Tm₁₀S₁₉ in No. 121 | ML-r2SCAN | strongest IR peak position: 210 cm-1